compound & symmetry & case & functional & remark & result \\
\hline
YRh5 on GaN(000-1) & - & - & ML-r2SCAN meta-GGA & - & interface energy E$_{int}$ 0.3 J/m2 \\
TiV2B3 & P21/m & - & ML-r2SCAN meta-GGA & - & predicted E$_{gap}$ 0.0 eV \\
interface between V(110) and scheelite-structured SrMoO$_{4}$(112) & - & - & ML-r²SCAN+rVV10 & this method failed a lab check & work of separation 2.3 J/m2 \\
Fm-3m KBr(100) on P42/mnm MgSb2O6(001) & - & - & ML-r²SCAN+rVV10 & this method failed a lab check & work of separation 0.7 J/m2 \\
Pmmn CuTe(001) on Cm InGa3N4(010) [wurtzite (11-20)] & - & - & ML-r²SCAN+rVV10 with HSE06 band edges & this method failed a lab check & Schottky barrier height for electrons 1.2 eV \\
CdGa$_{10}$O$_{16}$ & No. 10 & - & ML-r2SCAN meta-GGA & - & formation enthalpy -2.0 eV/atom \\
P-6m2 NbN(10-10) on I-42d CuInSe2(101) & - & - & ML-r²SCAN+rVV10 with HSE06 band edges & this method failed a lab check & Schottky barrier height for electrons 0.2 eV \\
ZnInAsSe & No. 160 & Gd on the Zn site & an ML model of the study of a defect (r²SCAN+rVV10, against HSE06's band edges) & further charges may be stable & defect formation energy at mid-gap under the most favorable growth conditions 1.1 eV \\
Gd$_{2}$ScNbO$_{7}$ & No. 14 & - & ML-r2SCAN meta-GGA & - & bulk modulus K 164 GPa \\
Zn$_{x}$Cd$_{1-x}$Se (x = 0.3125)/Al$_{0.4375}$Ga$_{0.5625}$As$_{0.0625}$Sb$_{0.9375}$ heterostructure grown on InAs(001) & - & - & ML-HSE06+SOC & this method failed a lab check & barrier height for electrons going from Zn$_{0.3125}$Cd$_{0.6875}$Se to Al$_{0.4375}$Ga$_{0.5625}$As$_{0.0625}$Sb$_{0.9375}$ 0.9 eV \\
DySbO$_{3}$ & No. 2 & - & ML-r²SCAN0 & - & high-frequency dielectric constant 4.0 \\
Th$_{2}$Zr$_{2}$N$_{3}$ & No. 189 & - & ML-r2SCAN meta-GGA & - & predicted E$_{gap}$ 0.0 eV \\